# A fitted model's guesses for real and hypothetical materials (not simulated directly)

amorphous La58Bi33Li9 oxide; ML-r²SCAN with HSE06's shift (remark: a learned potential made the glass; this method failed a lab check); predicted optical band gap E_g from the Tauc plot 3.38 eV
Cd3InGaO6 (R3m); ML-r2SCAN; isotopically pure average lattice thermal conductivity at 300 K (r2SCAN, BTE) 8.8 W m-1 K-1
Ir7BaSi8O28 (No. 1); ML-r2SCAN; formation energy from the elements -2.00 eV/atom
RuAsO4 (No. 14); ML-HSE06; predicted electronic band gap 1.82 eV
GaInO3 (No. 194), F_{i} defect; an ML model of the study of a defect (r²SCAN, against HSE06's band edges) (remark: further charges may be stable); formation energy of the defect with the Fermi level at mid-gap, under growth conditions that favour it 2.93 eV
PtAl2 on Ge(110); ML-r²SCAN with HSE06 band edges (remark: this method failed a lab check); barrier height Φ_Bn 0.65 eV
AlGaN2(10-10) contacted by EuSi2; ML-r2SCAN; γ_int 0.88 J m⁻²
CrV2Te4 (C2/m), (010) surface; ML-RPBE; CO adsorption energy (RPBE) -0.85 eV
V4Ge2C3 (No. 194), (10-10) facet; an ML model of the study of adsorption in HSE06 (starting from r²SCAN's structures); HSE06 adsorption energy of H -0.17 eV
TiP on H-terminated diamond(110); ML-r²SCAN with HSE06 band edges (remark: this method failed a lab check); barrier height Φ_Bn 4.91 eV
Si0.625Ge0.375/Si0.8125Ge0.1875 on Si0.5Ge0.5(001); ML-HSE06 + SOC (remark: this method failed a lab check); conduction band offset ΔE_c (positive if lower in Si0.625Ge0.375) -0.18 eV
KNaMg3O4 (P-1); ML-r2SCAN; bulk modulus K 76 GPa
Mo6Al2Zn (Fm-3m); ML-r2SCAN; rigidity modulus 91 GPa
WS2(0001) (P6_3/mmc) covered by Sc2Se3(001) (Fddd); ML-r²SCAN+rVV10 (remark: this method failed a lab check); work of separation per unit area 0.29 J m⁻²
Ni2Bi9Te6Pd3 (No. 71), (011) facet; ML-BEEF-vdW, on RPBE's structures; E_ads(H) from BEEF-vdW 0.24 eV
Zr3Al7FePd5 (Fm-3m), neutral Al vacancy, Al-rich; ML-r2SCAN; formation energy E_f 2.41 eV
Ir8Ge (No. 139), (301) facet; ML-RPBE; CO adsorption energy (RPBE) -1.82 eV
Sn3(PSe4)2 (P21/c); ML-HSE06; predicted electronic band gap 1.82 eV
NbAs(101) (I4_1md) covered by Nb4N5(001) (I4/m); ML-r²SCAN+rVV10 (remark: this method failed a lab check); work of separation per unit area 2.03 J m⁻²
Rh5ZrHf4 (No. 87), (001) facet; ML-RPBE; OH adsorption energy (RPBE) -1.49 eV
Nb2NiF12 (No. 2); ML-HSE06; ε_∞ 2.34
SnSO4 (No. 63); ML-r2SCAN; low-frequency dielectric constant 26.2
Pm-3m PrCd(100) on R-3m YOF(0001); ML-r²SCAN+rVV10 with HSE06 band edges (remark: this method failed a lab check; 4f levels left out); barrier height Φ_Bn 1.04 eV
ZnF2(110) (P4_2/mnm)/CuGaS2(110) (I-42d) stack; ML-r²SCAN+rVV10 with HSE06 band edges; valence band offset ΔE_v (positive if lower in CuGaS2) -4.03 eV